SrNiRhAl$_2$ (P4/nmm, #129) by ML-r²SCAN => energy of formation -0.6 eV/atom
TlSeO(110) surface (C2, #5) by ML-r2SCAN+rVV10 => surface energy 0.3 J/m2
amorphous iron-boron-hydrogen (40 at.% Fe, 41 at.% B and 19 at.% H, ρ = 2.009 g/cm³) by ML-r²SCAN (remark: a learned potential made the glass) => static dielectric constant 13
Pd$_3$P in contact with Ge(100) by ML-r2SCAN with HSE06 band edges (remark: this method failed a lab check) => electron barrier 0.6 eV
amorphous Ti$_{17.7}$Ta$_{13.4}$O$_{68.9}$ by ML-r2SCAN+rVV10 (remark: a learned potential made the glass) => density 5.8 g/cm³
Cs$_3$Sr$_2$TaO$_6$ (C2/m, #12) by ML-PBE0 => electronic permittivity 3.5
amorphous B$_{29.8}$Si$_{4.1}$Nb$_{3.8}$O$_{62.3}$ by ML-r2SCAN with HSE06's shift (remark: a learned potential made the glass; this method failed a lab check) => predicted Tauc gap 5.1 eV
FeNi3B6W6F2 (Pmn21) by ML-r²SCAN => shear modulus 137 GPa
tetragonal CuInSe$_2$(101)/orthorhombic CsS(101) heterojunction, lattice match 4 by ML-r2SCAN+rVV10 with HSE06 band edges => valence offset (film less substrate) 0.2 eV
Sc$_2$S$_3$(010) surface (C2/m, #12), from the bulk band edges by ML-HSE => ionization energy 6.0 eV
BaSrCa4Pt2 (I4mm) by ML-HSE => predicted band gap 0.0 eV
V (Pm-3n, #223), dilute P solute by ML-r²SCAN => heat of solution from its element -2.3 eV
ZrGa in contact with AlGaAs$_2$(110) by ML-r²SCAN => interface energy 0.4 J/m²
GaHf2NbO8 (I-42m), (102) surface by ML-r2SCAN+rVV10 => ionization energy 7.2 eV
amorphous Hf$_{15.4}$Zr$_{10.1}$Y$_{9.4}$O$_{65.1}$ by ML-r2SCAN+rVV10 (remark: a learned potential made the glass) => formation energy -3.8 eV/atom
amorphous Nb$_{21.4}$Hf$_{8.3}$O$_{70.2}$ by ML-r²SCAN (remark: a learned potential made the glass) => static dielectric constant 21
Y$_2$Sb$_3$Au$_3$S$_{12}$ (Cc, #9) by ML-r²SCAN => electronic permittivity by r2SCAN 7.9
La4Cr4NiBi2O19 (P21) by ML-r2SCAN+U => bulk modulus 141 GPa
cubic LaRu$_2$(110)/scheelite CaWO$_4$(001) Schottky contact by ML-r2SCAN+rVV10 with HSE06 band edges (remark: this method failed a lab check) => electron barrier 0.8 eV
CrNi9Zn2 (P4/mmm), (001) surface by ML-r²SCAN => work function 4.5 eV
K$_2$Sn$_2$O$_3$ (P-1, #2) by ML-evGW0 => predicted band gap 2.9 eV
AgAlO$_2$(001) surface (I-4m2, #119) by ML-r²SCAN => ionization energy 4.7 eV
PtPdP(111) surface (Fm-3m, #225) by an ML model of the study of adsorption in HSE06 (starting from r2SCAN+rVV10's structures) => adsorption energy of CO by HSE06 -0.9 eV
LiTiSCl$_3$ (P2$_1$/c, #14) by ML-r2SCAN+rVV10 => shear modulus 11 GPa
ZnMn$_2$S$_4$ (Fd-3m, #227) by ML-r²SCAN => bulk modulus 82 GPa
amorphous titanium-aluminum-silicon (71 at.% Ti, 26 at.% Al and 3 at.% Si) by ML-r²SCAN (remark: a learned potential made the glass) => density 4.1 g/cm³
Pr$_2$FeRh$_3$ (P6$_3$/mmc, #194) by ML-r²SCAN => shear modulus 39 GPa
β-Ga$_2$O$_3$/β-Al$_{0.25}$Ga$_{1.75}$O$_3$ heterojunction on β-Al$_{0.75}$In$_{0.25}$GaO$_3$(001) by an ML model of a dielectric-dependent hybrid + SOC (remark: this method failed a lab check) => electron barrier from the first layer into the second 0.2 eV
hexagonal Si$_3$N$_4$(0001)/orthorhombic MoO$_3$(100) heterojunction by ML-r2SCAN+rVV10 with HSE06 band edges => valence offset (film less substrate) 2.2 eV
AlF$_3$(10−10) (rhombohedral trifluoride structure)/Na(110) interface by ML-r2SCAN+rVV10 (remark: this method failed a lab check) => work of separation 0.5 J/m²
NaNbTe2 (R-3m) by ML-r²SCAN => predicted band gap 0.0 eV
InAs0.5625P0.4375/In0.4375Al0.5625As0.6875Sb0.3125 on In0.625Al0.375As(001) by ML-HSE06 + SOC (remark: this method failed a lab check) => hole barrier from the first layer into the second -0.2 eV